Calculated results with some random noise added

crystal	symmetry	case	theory	remark	result
rutile tin dioxide	-	Ta–vacancy defect pair (Ta_Sn–v_Sn)	approximate HSE06	the host may rearrange around Ta_Sn–v_Sn(0); Ta_Sn–v_Sn can rearrange into a lower defect; the host may rearrange around v_Sn(-1); v_Sn can rearrange into a lower defect	pair binding energy for Ta_Sn[+] + v_Sn[-] → (Ta_Sn–v_Sn)[0] (positive if bound) 1.95 eV
monoclinic zirconium dioxide	P2_1/c	Ta–Y defect pair (Ta_Zr–Y_Zr)	approximate HSE06	-	pair binding energy for neutral pair from neutral constituents (positive if bound) 4.43 eV
CuAu-I ordered InGaAs2	P-4m2	Zn on Ga's site next to a vacancy of In, an ordered alloy	approximate HSE06	Zn_Ga–v_In(0) can rearrange into a lower defect; the host may rearrange around Zn_Ga–v_In(0); v_In can rearrange into a lower defect	pair binding energy for E_F at the VBM (positive if bound) 1.01 eV
wurtzite GaN	P63mc	Fe on Ga's site next to Ge on Ga's site	approximate HSE06	-	pair binding energy for neutral pair from neutral constituents (positive if bound) 0.85 eV
2H-molybdenum disulphide	P6_3/mmc	Cl–O defect pair (Cl_S–O_S)	approximate HSE06	-	pair binding energy for neutral pair from neutral constituents (positive if bound) 0.16 eV
wurtzite aluminum nitride	P6_3mc	Li–Ti defect pair (Li_Al–Ti_Al)	approximate HSE06	-	pair binding energy for Li_Al[2-] + Ti_Al[0] → (Li_Al–Ti_Al)[2-] (positive if bound) 0.84 eV
4H-silicon carbide	-	Ga–Ga defect pair (Ga_Si–Ga_Si)	approximate HSE06	-	pair binding energy for neutral pair from neutral constituents (positive if bound) 0.44 eV
sapphire (aluminum oxide)	-	Ge–Y defect pair (Ge_Al–Y_Al)	approximate HSE06	-	pair binding energy for Ge_Al[-] + Y_Al[0] → (Ge_Al–Y_Al)[-] (positive if bound) 0.11 eV
HZO	Pc	F–Ti defect pair (F_O–Ti_Hf), ordered mixed crystal	approximate HSE06	-	pair binding energy for E_F at midgap (positive if bound) 0.34 eV
zinc-blende gallium arsenide	F-43m	Be–Be defect pair (Be_Ga–Be_Ga)	approximate HSE06	-	pair binding energy for neutral pair from neutral constituents (positive if bound) -0.6 eV
β-silicon nitride	-	vacancy–O defect pair (v_Si–O_i)	approximate HSE06	v_Si–O_i(-2) can rearrange into a lower defect; v_Si–O_i can rearrange into a lower defect; v_Si can rearrange into a lower defect	pair binding energy for v_Si[2-] + O_i[0] → (v_Si–O_i)[2-] (positive if bound) 1.42 eV
c-boron nitride	-	C–C defect pair (C_B–C_N)	approximate HSE06	-	pair binding energy for C_B[+] + C_N[0] → (C_B–C_N)[+] (positive if bound) 0.83 eV